SnGeTe2 (C2/c) by ML-HSEsol => high-frequency dielectric constant 27.4
Ca2RhIrO6 (P21/c) by ML-HSE06 hybrid DFT => high-frequency dielectric constant 10.0
triclinic ZnFeI2O7 (P-1) by ML-HSE06 hybrid DFT => high-frequency dielectric constant 3.87
trigonal Gd2O2(CN2) (P-3m1) by ML-r2SCAN meta-GGA => ion-clamped dielectric constant (r²SCAN) 4.00
rhombohedral Ba3GeO (R-3m) by ML-HSE06 hybrid DFT => high-frequency dielectric constant 13.3
trigonal VI2 (P-3m1) by ML-r2SCAN+U+rVV10 and HSE06 => high-frequency dielectric constant 4.51
CuCo2(AsO4)2 (P-1) by ML-r2SCAN+U and HSE06 => high-frequency dielectric constant 3.46
cubic ordered Hg0.25Mg0.75Se (P-43m) by ML-r2SCAN and r2SCAN+rVV10 => high-frequency dielectric constant 5.31
monoclinic Ni2Co(SeO3)2Cl2 (P21/c) by ML-HSE06 hybrid DFT => high-frequency dielectric constant 3.65
orthorhombic CsSeO2F (Pnma) by ML-HSE06 hybrid DFT => high-frequency dielectric constant 2.47
monoclinic MgAl2TeSe3 (Cm) by ML-r2SCAN meta-GGA => ion-clamped dielectric constant (r²SCAN) 5.40
monoclinic K4CaO4 (C2/m) by ML-r2SCAN and HSE06 => high-frequency dielectric constant 2.60
SrZn(SeO3)2 (P21/c) by ML-r2SCAN meta-GGA => high-frequency dielectric constant 3.06
cubic Rb2KAlF6 (Fm-3m) by ML-r2SCAN meta-GGA => ion-clamped dielectric constant (r²SCAN) 1.99
orthorhombic CaTiS3 (Pnma) by ML-r2SCAN meta-GGA => high-frequency dielectric constant 12.6
AsBrF2 (Ama2) by ML-HSEsol => high-frequency dielectric constant 2.64